Machine-learning estimates (not first-principles results)

At the ML-r2SCAN level, amorphous Fe61Si19Co12Nb8 (remark: a learned potential made the glass; the modulus is about 15% above a fully relaxed glass's) shows an elastic modulus of 159 GPa. According to ML-r2SCAN+rVV10, PbBiTeI3 in P-4m2 has a predicted bandgap energy of 1.54 eV. At the ML-HSE06 level, N<sub>2</sub>SnTi in R-3m, no. 166 shows a heat of formation of -0.62 eV per atom. At the ML-r2SCAN+rVV10 with HSE06 band edges level, an Al-on-Mg substitution in GeMg<sub>2</sub>O<sub>4</sub> in Fd-3m, no. 227 (remark: further charges may be stable) shows an E(0/1+) - E<sub>VBM</sub> of 5.09 eV.